{"compound": "ZnTe(001) contacted by V3Si", "method": "ML-DFT (r2SCAN)", "areal energy density of the interface [J m⁻²]": 1.27}
{"compound": "InAlP2(110) contacted by PdCoO2", "method": "ML-DFT (r2SCAN)", "areal energy density of the interface [J m⁻²]": -3.00}
{"compound": "InAlP2(001) contacted by ScGe", "method": "ML-DFT (r2SCAN)", "areal energy density of the interface [J m⁻²]": -0.39}
{"compound": "AlAs(110) contacted by Zr2Si", "method": "ML-DFT (r2SCAN)", "areal energy density of the interface [J m⁻²]": 0.77}